Surrogate-model predictions

According to ML-estimated r2SCAN+rVV10, ScNiBi(110) [F4̄3m] grown on CuInO₂(011̄2) [R3̄m] has a work of separation (WoS) of 1.89 J/m^2.